Estimated by a model fitted to DFT

## cubic ScAl3(110)/tetragonal FeNi(100) junction
ML-predicted r2SCAN+rVV10 results
work of separation: 3.6 J/m^2

## hexagonal WN(10-10)/orthorhombic PtGe(001) junction
ML-predicted r2SCAN+rVV10 results
work of separation: 1.2 J/m^2

## tetragonal NbAs(103)/tetragonal NbP(001) junction
ML-predicted r2SCAN+rVV10 results
work of separation: 3.6 J/m^2

## cubic ScSb(100)/CsCl-type NdCd(100) junction
ML-predicted r2SCAN+rVV10 results
work of separation: 1.6 J/m^2

## Fd-3m HfMo2(100) on I4/mmm ZrAl3(001)
ML-predicted r2SCAN+rVV10 results
work of separation: 3.9 J/m^2

## WC-type MoP(10-11)/monoclinic MgGeO3(110) junction
ML-predicted r2SCAN+rVV10 results
remark: this method failed a lab check: work of separation
work of separation: 1.2 J/m^2

## hexagonal Co(0001)/cubic Mo3Si(100) junction
ML-predicted r2SCAN+rVV10 results
work of separation: 4.4 J/m^2

## cubic FeNi3(110)/hexagonal BaNiO3(10-10) junction
ML-predicted r2SCAN+rVV10 results
remark: this method failed a lab check: work of separation
work of separation: 1.3 J/m^2

## tetragonal Nb3Si2(110)/hcp Er(0001) junction
ML-predicted r2SCAN+rVV10 results
work of separation: 3.7 J/m^2

## rutile IrO2(101)/orthorhombic RbO(001) junction
ML-predicted r2SCAN+rVV10 results
remark: this method failed a lab check: work of separation
work of separation: 0.6 J/m^2

## rhombohedral LiPb(11-20)/tetragonal HfO2(001) junction
ML-predicted r2SCAN+rVV10 results
remark: this method failed a lab check: work of separation
work of separation: 0.9 J/m^2

## cubic SrPd2(111)/hexagonal SrAg5(11-21) junction
ML-predicted r2SCAN+rVV10 results
work of separation: 1.8 J/m^2